Estimates from a network trained on simulations for real and hypothetical materials (not calculations)

Task: estimate the ML-DFT-r2SCAN result for Yb-211 (BaYb$_2$CuO$_5$).
Answer: hole effective mass m$_p$* 6.1 m₀